Neural-network predictions for possibly hypothetical materials (not calculations).

ScGeNiSn (100) (F-43m, No. 216)
functional: ML-r2SCAN meta-GGA
r²SCAN adsorption energy of H: -0.2 eV

(AsH3)(As4S4) (P1)
functional: ML-HSE06 hybrid DFT
predicted electronic band gap: 2.9 eV

Cd(0001)/1L-MoSSe (S side down) contact
functional: ML-r2SCAN+rVV10
work of separation without relaxation: 0.5 J m-2

CeNd$_{2}$O$_{4}$Cl (10-1) (P-1, No. 2)
functional: ML-r2SCAN+rVV10
remark: 4f levels left out
ionization potential (IP): 2.5 eV

TaNi$_{2}$P$_{3}$ (Pmc2$_{1}$, No. 26)
functional: ML-r2SCAN meta-GGA
B$_{0}$: 182 GPa

LaInO3/KTa0.25Sb0.75O3 on NdScO3(001)
functional: an ML model of a dielectric-dependent hybrid + spin-orbit coupling
remark: this method failed a lab check
conduction band offset (KTa$_{0.25}$Sb$_{0.75}$O$_{3}$ relative to LaInO$_{3}$): -2.7 eV

ZnAg2Pd5 (I-42m), (102) surface
functional: ML-RPBE
H adsorption energy (RPBE): -0.4 eV

orthorhombic Ag$_{3}$Sn(100) with a fcc Co(110) overlayer
functional: ML-r2SCAN+rVV10
remark: this method failed a lab check
separation work: 2.8 J m-2

MgSc$_{6}$Si$_{2}$ (112) (P4/mmm, No. 123)
functional: ML-RPBE
vacuum work function: 3.5 eV

amorphous Ge$_{24}$Se$_{28}$S$_{48}$ (at.%)
functional: ML-r2SCAN+D3
remark: a learned potential made the glass
predicted energy gap excluding band tails: 2.2 eV

PbCl2-type zirconium diantimonide
functional: ML-r2SCAN+rVV10
predicted electronic band gap: 0.0 eV

TbY$_{2}$Fe$_{3}$O$_{9}$ (R3c, No. 161)
functional: ML-r2SCAN+U
shear modulus: 76 GPa

In$_{0.25}$Al$_{0.75}$As/Al$_{0.75}$Ga$_{0.25}$As$_{0.9375}$P$_{0.0625}$ interface, pseudomorphic on GaAs(001)
functional: ML-HSE06 + spin-orbit coupling
remark: this method failed a lab check
conduction band offset (Al$_{0.75}$Ga$_{0.25}$As$_{0.9375}$P$_{0.0625}$ relative to In$_{0.25}$Al$_{0.75}$As): 0.0 eV

Er$_{3}$Ir$_{4}$Sn$_{4}$ (Immm, No. 71)
functional: ML-r2SCAN meta-GGA
B$_{0}$: 135 GPa

Sn(100) on Nb$_{2}$C(0001)
functional: ML-r2SCAN+rVV10
remark: this method failed a lab check
ideal work of separation (W$_{sep}$): 3.3 J m-2

Na$_{2}$SbMoO$_{4}$ (I4$_{1}$/amd, No. 141)
functional: ML-r2SCAN meta-GGA
r2SCAN-calculated ε$_{inf}$: 6.9

Ra$_{2}$Pa$_{2}$O$_{7}$ (I4/m, No. 87)
functional: ML-HSE06 hybrid DFT
high-frequency dielectric constant: 4.0

amorphous As23Ge39Se38
functional: ML-r2SCAN+D3
remark: a learned potential made the glass
per-atom formation energy: 0.0 eV atom⁻¹

Na2TiO3 (Cmce)
functional: ML-r2SCAN meta-GGA
r2SCAN-calculated ε$_{inf}$: 2.9

Y$_{4}$RuPt$_{6}$Sn$_{6}$ (Im-3m, No. 229)
functional: ML-r2SCAN meta-GGA
shear modulus: 56 GPa

Ba$_{6}$Sr$_{3}$SiTe$_{12}$ (11-20) (P3m1, No. 156)
functional: ML-RPBE
E$_{ads}$ of OH (RPBE): -0.5 eV

CuZn(110) on CaZrO$_{3}$(001)
functional: ML-r2SCAN+rVV10
remark: this method failed a lab check
ideal work of separation (W$_{sep}$): 1.0 J m-2

amorphous Hf49La38Zr13 oxide
functional: ML-r2SCAN meta-GGA
remark: a learned potential made the glass
ε$_{s}$: 22

AgF (silver monofluoride) (P4$_{2}$/m, No. 84), migration of the Ag vacancy, ion charge: 2, path: the easiest
functional: ML-r2SCAN on a learned potential's paths
diffusion barrier: 0.0 eV